Calculated results with some random noise added

monoclinic hafnium(IV) oxide (space group P2$_1$/c), Mg–W defect pair ($\mathrm{Mg_{Hf}}$–$\mathrm{W_{Hf}}$) | approximate HSE06 hybrid DFT | (1-/2-) level relative to the valence band maximum: 4.63 eV